Rough figures, taken from calculations and perturbed at random

m-hafnium oxide, Ca–Ta complex (Ca_Hf–Ta_Hf) / approximate HSE06 / transition level ε(-/2-) measured down from the CBM 0.78 eV
wurtzite AlN (space group P63mc), Si on Al's site next to Zr on Al's site / approximate HSE06 / E_bind (Si_Al⁺ + Zr_Al⁻ ⇌ (Si_Al-Zr_Al)⁰, positive if bound) 0.83 eV